These calculated values have been blurred a little, so none is exact

m-HfO2, barium-lutetium pair (Ba_Hf–Lu_Hf) by approximate HSE06 hybrid DFT (remark: the host may rearrange around Ba_Hf–Lu_Hf(0); the host may rearrange around Ba_Hf–Lu_Hf(-1)) → charge-state transition level (0/−) referenced to the VBM 0.69 eV